ML-r2SCAN+rVV10 with HSE06 band edges predicts that Sb(0001) on NaTaO3(010) has a ΦBn of 1.4 eV.